Approximate values: calculated results with some random noise added.

For V_Nb-mediated Mn_Nb diffusion in niobium, the vacancy formation energy at the approximate DFT (r2SCAN) level of theory is 2.93 eV.
[approximate hybrid DFT (HSE06)] The binding energy (positive if they attract) (N_O(-1) + H_i(+1) → N_O–H_i(0)) for an interstitial hydrogen atom neighboring a nitrogen substitutional on oxygen in monoclinic hafnium oxide (P2_1/c) is 1.3 eV.
We consider an interstitial fluorine atom neighboring substitutional sulfur in germanium, for which the approximate hybrid DFT (HSE06) binding energy (positive if they attract) (between neutral defects) is about 1.7 eV.
The table lists the approximate r²SCAN+rVV10 unrelaxed work of separation for the RuAl(110)/1L-GeSe contact (remark: the sheet didn't stay whole) as about 3.8 J/m².
In approximate DFT (r2SCAN), the binding energy (positive if they attract) (O_S(0) + Re_Mo(+1) → O_S–Re_Mo(+1)) associated with a rhenium substitutional on molybdenum neighboring an oxygen substitutional on sulfur in 2H-molybdenum disulfide (remark: the donor level of Re_Mo is probably too deep) is 0.0 eV.
The approximate hybrid DFT (HSE06) value of the transition level above valence band (+6/+4) for a nitrogen substitutional on oxygen neighboring an aluminum substitutional on silicon in zirconium silicate (I4_1/amd) (remark: Al_Si–N_O(+6) has rearranged away from the named sites; Al_Si–N_O(+6) may not be converged; Al_Si–N_O(+4) has rearranged away from the named sites) is about 0.18 eV.
Within the approximate DFT (r2SCAN) approximation, the upper bound on the migration barrier (in all three dimensions) for V_La-mediated Fe_La diffusion in hexagonal lanthanum oxide (3- charge state, unpaired electrons: 5) takes the value 2.08 eV.
For reference, the approximate DFT (r2SCAN) segregation energy per defect for a (10-12) grain boundary in Ru with a vacancy at the tight site in a 3-fold supercell is about -1.24 eV.
If approximate hybrid DFT (HSE06) is used for an interstitial lithium atom neighboring a titanium substitutional on hafnium in monoclinic hafnium oxide (P2_1/c), the resulting transition level above valence band (+2/+1) is 0.5 eV.
